Mo (110) in contact with Nb$_{2}$C (01$\bar{1}$2) (anti-CdI2 type) / ML-r²SCAN+rVV10 (remark: this method failed a lab check) / work of interfacial separation per unit area: 4.09 J/m^2
Ba6SiGe6 (space group P-1), interstitial Ba / ML-r²SCAN with HSE06 band edges (remark: further charges may be stable) / (0/1+) defect level above the top of the valence band: 0.75 eV
Ta$_{5}$Zn$_{2}$Co$_{3}$Ni$_{9}$ (space group No. 111) / ML-r²SCAN / bulk modulus K: 220 GPa
SrSc2O4 (space group Pnma) / ML-r²SCAN, quasi-harmonic to first order / r2SCAN-calculated average linear thermal expansivity at room temperature: 9.4 ×10⁻⁶ K⁻¹